Estimates from a network trained on simulations for real and hypothetical materials.

ZnSe (001) with a Hf5Si3 overlayer by ML-r2SCAN with HSE06 band edges (remark: this method failed a lab check) -> electron barrier height 0.90 eV